Machine-learning estimates, not calculations

[estimated HSE06] monoclinic HfO2, Ag at a Hf site paired with a Mg_Hf substitution (remark: shallow levels aren't counted): energy of the -3/-4 transition below the conduction band bottom = 3.3 eV
[ML-HSE06] α-quartz SiO2, complex of Cu at an interstitial site and Nb on the Si sublattice at nearest-neighbour separation: energy gain upon Nb_Si(+1) + Cu_i(+2) → Nb_Si–Cu_i(+3) = -1.35 eV
[estimated HSE06] bixbyite In2O3, complex of one Mn atom in place of a host In atom and the F interstitial at nearest-neighbour separation (remark: shallow levels aren't counted): position of the +1/0 level above the VBM = 0.94 eV
[ML-estimated HSE06] InGaZnO4 [P2/m], O atom at an interstitial site beside Se replacing an O atom, an ordered alloy: binding energy of the pair in charge state +1 = 0.53 eV
[ML-estimated HSE06] rutile SnO2 [P42/mnm], P_O-Y_Sn complex: fixed-charge binding energy for P_O(+5) + Y_Sn(-1) → P_O–Y_Sn(+4) = 2.74 eV
[estimated HSE06] 4H-SiC, Ti on C's site next to interstitial F: Fermi-level-dependent binding energy at mid-gap = 0.89 eV
[estimated r2SCAN] tetragonal ZrO2, Ni in interstitial configuration, q = 0: migration barrier = 1.31 eV
[estimated HSE06] GeO2 [P42/mnm], interstitial Mo diffusion, rutile, charge +3: rate-limiting migration barrier = 2.22 eV
[surrogate HSE06] cubic diamond (C), complex of Ge at a C site and an extra, interstitial Ni atom (remark: shallow levels aren't counted): 0/-1 charge-state transition energy above the VBM = 4.25 eV
[surrogate HSE06] wurtzite ZnO [P63mc], Si_Zn substitution beside an As_Zn substitution (remark: shallow levels aren't counted): +4/+3 thermodynamic level below the CBM = 1.93 eV
[ML-HSE06] litharge-type SnO, first-neighbour pair formed by the Li_i defect and the Ga_Sn substitutional defect: defect-pair binding energy for Ga_Sn(-1) + Li_i(+1) → Ga_Sn–Li_i(0) = 0.42 eV
[ML-estimated HSE06] β-Ga2O3, Sr_Ga-V_Ga complex (remark: shallow levels aren't counted): transition level above valence band (-2/-3) = 2.51 eV
[ML-r2SCAN] α-Al2O3, Cr_i [+1]: kinetic barrier to long-range diffusion = 3.24 eV
[surrogate HSE06] silicon, Mn_i interstitial beside interstitial Mn (remark: shallow levels aren't counted): ε(+1/0) referenced to the valence band edge = 0.87 eV
[ML-r2SCAN] hafnon, HfSiO4, As substituting O and migrating via a O vacancy, q = -1: hopping barrier for long-range diffusion = 3.93 eV
[estimated HSE06] zinc-blende SiGe [F-43m], P_Ge substitution paired with interstitial Fe, an ordered alloy (remark: shallow levels aren't counted): transition level for +1/0 relative to the VBM = 1.1 eV
[ML-HSE06] AlN, Fe_i carrying total charge +1, wurtzite: activation energy for migration = 1.3 eV
[ML-HSE06] anatase TiO2, nearest-neighbor pair of interstitial Li and Al in place of one Ti atom: binding energy (positive if they attract) (between neutral defects) = 3.19 eV
[ML-estimated HSE06] Y2O3 [Ia-3], +2 state of Te_O bound to a nearest-neighbour O vacancy, bixbyite: activation energy for migration = 2.46 eV
[ML-HSE06] germanium, Sn_Ge substitution paired with Te at a Ge site: neutral binding energy = 0.06 eV
[estimated HSE06] bulk 2H-MoS2, Si in place of one Mo atom beside Lu substituting for Mo (remark: shallow levels aren't counted): transition level for -1/-2 relative to the VBM = 0.77 eV
[estimated HSE06] zinc-blende ZnTe, nearest-neighbor pair of phosphorus on the tellurium site and molybdenum substituting for zinc: binding energy (positive if they attract) (Mo_Zn(+1) + P_Te(-1) → Mo_Zn–P_Te(0)) = 0.6 eV
[ML-HSE06] BN [F-43m], single Li interstitial adjacent to the N interstitial: neutral complex dissociation energy = 4.88 eV
[estimated HSE06] zinc-blende ZnS, empty S lattice site immediately neighbouring the Te-on-S substitution: binding energy for E_F pinned at the conduction band's bottom = 0.32 eV